Crystal  Theory  Remark  Predicted Tauc band gap [eV]
amorphous silicon-arsenic-sulfur (31 at.% Si, 33 at.% As and 36 at.% S)  ML-r²SCAN with HSE06's shift  a learned potential made the glass; this method failed a lab check  1.9